Estimated by a model fitted to DFT

- cubic LaRu2 (100) on tetragonal Pd4Se (100): estimated r2SCAN+rVV10 work of separation 3.85 J/m²
- monoclinic YTaO4 (001) on rhombohedral MgPdF6 (01-12): estimated r2SCAN+rVV10 work of separation 0.99 J/m²
- Fm-3m TiN(100) on Cm B4C(010): estimated r2SCAN+rVV10 (remark: this method failed a lab check: work of separation) work of separation 2.24 J/m²
- P213 PdGa(110) on R-3m Al4C3(0001): estimated r2SCAN+rVV10 (remark: this method failed a lab check: work of separation) work of separation 1.38 J/m²
- hexagonal NbSe2 (0001) on trigonal TiTe2 (0001): estimated r2SCAN+rVV10 work of separation 0.34 J/m²
- Fm-3m HgF2(110) on Pnma CaSnO3(010): estimated r2SCAN+rVV10 work of separation 1.71 J/m²
- Cmcm NiB(110) on Cmcm ZrGe2(010): estimated r2SCAN+rVV10 work of separation 4.02 J/m²
- orthorhombic Nb3B4 (101) on GaSe (0001) [P-6m2]: estimated r2SCAN+rVV10 (remark: this method failed a lab check: work of separation) work of separation 1.03 J/m²
- I222 Ag2BaSnS4(001) on Fm-3m KCl(100): estimated r2SCAN+rVV10 work of separation 0.22 J/m²
- P-3m1 ZrTe2(0001) on Cmcm NiB(111): estimated r2SCAN+rVV10 work of separation 0.57 J/m²
- Pt3Sn (111)/Mg-terminated KMgF3 (001) (cubic perovskite structure) interface: estimated r2SCAN+rVV10 (remark: this method failed a lab check: a work of adhesion's change between two substrates) work of separation 0.5 J/m²
- hexagonal ScB2 (11-20) on cubic SrHg (100): estimated r2SCAN+rVV10 work of separation 1.79 J/m²
- rhombohedral CaSnO3 (10-14) on tetragonal MgGeAs2 (110): estimated r2SCAN+rVV10 work of separation 1.32 J/m²
- tetragonal Ta2Ni (110) on rhombohedral Zr3O (0001): estimated r2SCAN+rVV10 work of separation 4.55 J/m²
- tetragonal YSi2 (001) on cubic Ca4Al6O13 (100): estimated r2SCAN+rVV10 (remark: this method failed a lab check: work of separation) work of separation 0.73 J/m²
- cubic HoMg (110) on cubic ZnS (110): estimated r2SCAN+rVV10 (remark: this method failed a lab check: work of separation) work of separation 2.07 J/m²
- C2/m Ni3Sn4(001) on P-6m2 NbN(10-12): estimated r2SCAN+rVV10 work of separation 3.47 J/m²
- Fm-3m Pd(100) on P42/mnm MoO2(100): estimated r2SCAN+rVV10 work of separation 1.58 J/m²
- cubic ScAl3 (110) on tetragonal Sn (101): estimated r2SCAN+rVV10 work of separation 1.89 J/m²
- Na (110)/LaScO3 (001) (orthorhombic perovskite structure) interface: estimated r2SCAN+rVV10 (remark: this method failed a lab check: a work of adhesion's change between two substrates) work of separation 0.62 J/m²
- tetragonal Ni3P (101) on tetragonal VNi3 (112): estimated r2SCAN+rVV10 work of separation 4.26 J/m²
- tetragonal CoPt (001) on monoclinic HfTe3 (001): estimated r2SCAN+rVV10 work of separation 1.86 J/m²
- P4/mmm PdHg(101) on P42/n Nb3Si(110): estimated r2SCAN+rVV10 work of separation 3.35 J/m²
- Pm-3m RuAl(111) on P63/mmc Li3P(0001): estimated r2SCAN+rVV10 (remark: this method failed a lab check: work of separation) work of separation 3.17 J/m²